crystal & symmetry & system & method & result \\
\hline
orthorhombic ZnSnS3 & #62 & neutral tin-site vacancy, Sn-rich growth conditions & ML-r²SCAN+rVV10 & formation energy 3.6 eV \\
Ta19.5Si10.5O69.9 glass & - & - & an ML model of a learned potential & density 5.1 g/cm³ \\